Estimates, from a fitted model

# ML-estimated lattice parameter [angstroms]; ML-estimated hardness [GPa]; ML-estimated atomic volume [Å^3]; ML-estimated enthalpy of formation from the elements [eV per atom]
HoP2 (No. 141): 6.4, 7.6, 19.47, -1.2
Pm-3m Al0.21V0.79Ni: 3.55, 4.09, 12.28, -0.21
P-3m1 CsPMo2O8: 6.5, 4.67, 17.21, -2.2
P-6m2 Ru6PtS4: 7.6, 6.5, 14.55, -0.36
Fd-3m YCo0.12Ni1.88: 7.7, 6.4, 15.57, -0.39
Bi4H5 (No. 164): 5.49, 0.97, 19.26, 0.16
YbRh3C (No. 221): 4.14, 4.41, 13.53, -0.47
AsFeMnB (No. 225): 4.94, 7.7, 11.21, -0.30